## (0001)-oriented NaY2Al7C7 surface (space group P-6m2)
ML-r²SCAN results
valence band maximum below the vacuum level: 1.42 eV

## BaZnTi2N4 (space group Pmma), (011) surface
ML-r²SCAN results
valence band maximum below the vacuum level: 3.35 eV

## Sn2As2S5 (space group P-3m1), (10-10) surface
ML-r²SCAN results
valence band maximum below the vacuum level: 5.11 eV

## lithium aluminum selenide (LiAlSe2) (space group Pna21), (100) surface plane
ML-r2SCAN+rVV10 results
valence band maximum below the vacuum level: 6.15 eV